Values estimated by a neural network for possibly hypothetical materials (not first-principles results):

Within ML-r2SCAN+rVV10, melt-quenched amorphous Sb6Se94 (remark: a learned potential made the glass) is found to have a tensile modulus of 12 GPa.